Compound & Theory & Remark & Static dielectric constant \\
\hline
amorphous Si5Hf8Se87 & ML-DFT (r2SCAN) & a learned potential made the glass & 9.2 \\
glassy silicon-antimony-tellurium (27 at.% Si, 6 at.% Sb and 67 at.% Te) & ML-DFT (r2SCAN) & a learned potential made the glass & 13.3 \\
amorphous Hf91Al9 oxynitride with 14% N & ML-DFT (r2SCAN) & a learned potential made the glass & 20.1 \\
glassy Al20.6La14.4Zr8.8O28.7N27.6 & ML-DFT (r2SCAN) & a learned potential made the glass & 19.8 \\
glassy Si18.4Al12.8Y8.8O42N18 & ML-DFT (r2SCAN) & a learned potential made the glass & 10.0 \\
glassy Si-Li-Sn-O (cation ratio Si:Li:Sn = 45:30:25) & ML-DFT (r2SCAN) & a learned potential made the glass & 7.7 \\
amorphous Hf71Si15Ti8In6 oxide & ML-DFT (r2SCAN) & a learned potential made the glass & 16.3 \\
glassy La23.2Hf15.5O52.8N8.6 & ML-DFT (r2SCAN) & a learned potential made the glass & 24.0 \\
glassy Hf29.1Si5.3Nb3.4O32.4N29.9 & ML-DFT (r2SCAN) & a learned potential made the glass & 22.5 \\
amorphous Ta78Hf14Ga8 oxide & ML-DFT (r2SCAN) & a learned potential made the glass & 17.5 \\
amorphous Si59Y37H4 at 2.071 g/cm³ & ML-DFT (r2SCAN) & a learned potential made the glass & 16.5 \\
amorphous B69Bi25Nb6 oxide & ML-DFT (r2SCAN) & a learned potential made the glass & 10.2 \\
amorphous Zn57Si43 oxide & ML-DFT (r2SCAN) & a learned potential made the glass & 8.1 \\
glassy Hf34.7Zr1.4O47.3N16.6 & ML-DFT (r2SCAN) & a learned potential made the glass & 22.8 \\
glassy Ta-Nb-La-O (cation ratio Ta:Nb:La = 46:37:17) & ML-DFT (r2SCAN) & a learned potential made the glass & 20.5 \\
glassy Nb-Si-Ti-O (cation ratio Nb:Si:Ti = 45:28:27) & ML-DFT (r2SCAN) & a learned potential made the glass & 15.5 \\
glassy Al-Ge-Nb-O (cation ratio Al:Ge:Nb = 65:23:12) & ML-DFT (r2SCAN) & a learned potential made the glass & 9.9 \\
glassy In-Zn-Hf-O (cation ratio In:Zn:Hf = 35:33:32) & ML-DFT (r2SCAN) & a learned potential made the glass & 16.8 \\
glassy Sc-Al-Zn-O (cation ratio Sc:Al:Zn = 70:18:12) & ML-DFT (r2SCAN) & a learned potential made the glass & 17.4 \\
amorphous Bi44Al34Zr16B6 oxynitride with 42% N & ML-DFT (r2SCAN) & a learned potential made the glass & 20.7 \\
glassy Ga-Ti-B-O (cation ratio Ga:Ti:B = 48:48:4) & ML-DFT (r2SCAN) & a learned potential made the glass & 17.8 \\
amorphous Si39K31Sb23Ti7 oxide & ML-DFT (r2SCAN) & a learned potential made the glass & 7.7 \\
amorphous Nb oxynitride with 13% N & ML-DFT (r2SCAN) & a learned potential made the glass & 27.5 \\
glassy Si-Hf-Zr-Nb-O (cation ratio Si:Hf:Zr:Nb = 33:32:22:13) & ML-DFT (r2SCAN) & a learned potential made the glass & 12.9 \\
glassy Al-B-Zn-Ba-O (cation ratio Al:B:Zn:Ba = 74:13:7:6) & ML-DFT (r2SCAN) & a learned potential made the glass & 8.4 \\
glassy Ta-doped Al2O3 (22 cation % Ta) & ML-DFT (r2SCAN) & a learned potential made the glass & 10.7 \\
glassy Ge19.1Al14.6Ga5.8Hf2.1O29.2N29.2 & ML-DFT (r2SCAN) & a learned potential made the glass & 11.3 \\
glassy SiC0.127N0.139 (2.588 g/cc) & ML-DFT (r2SCAN) & a learned potential made the glass & 17.8 \\
glassy Al19.9Si19.1O47N14 & ML-DFT (r2SCAN) & a learned potential made the glass & 7.18 \\
amorphous Si96Cu4 oxynitride with 37% N & ML-DFT (r2SCAN) & a learned potential made the glass & 5.65 \\
amorphous W6Se94 & ML-DFT (r2SCAN) & a learned potential made the glass & 8.8 \\
amorphous Ge67S29Hf4 & ML-DFT (r2SCAN) & a learned potential made the glass & 21.6 \\